To the reader: each result here is what a machine-learned model estimates the named functional would give, not a calculation or measurement. Some random noise has been added.

The ML-estimated HSE06 value of the complex binding energy (energy released on pairing) for neutral pair from neutral constituents for a vacancy–As defect pair (VGa–AsO) in beta-gallia is 6.9 eV.
What does ML-estimated r2SCAN+rVV10 give for the relaxed film-substrate work of separation of Cr (110) deposited over P at 13.3 atoms per nm² on Pb-terminated PbTiO3 (100) (tetragonal perovskite structure) (remark: this method failed a lab check: a work of adhesion's change between two substrates)? 0.5 J/m².
If ML-estimated HSE06 is used for an adsorbed C atom next to the S vacancy in ML MoS2, the resulting binding energy (energy released when two neutral defects form a neutral pair) is 2.33 eV.
For one Fe atom in an interstitial position at the interface that Si (001) forms with Cr3Si (remark: an idealized interface), we find the ML-estimated r2SCAN interfacial dopant segregation energy to be -3.2 eV.
